Surrogate-model predictions

According to ML-HSE, the Se-Sr pair (Se_C–Sr_C) in 4H-SiC (P6_3mc) (remark: shallow levels aren't counted) has a charge-state transition level (0/−) under the CBM of 0.07 eV.

According to ML-predicted HSE, vanadium interstitial migration in monoclinic HfO2 (P2_1/c) (q=+3) has a migration barrier of 2.62 eV.

According to ML-HSE, the Ge-Mo pair (Ge_Al–Mo_Al) in alpha-Al2O3 has an Eb (positive if bound) for Ge_Al^- + Mo_Al^- → (Ge_Al–Mo_Al)^2- of 0.15 eV.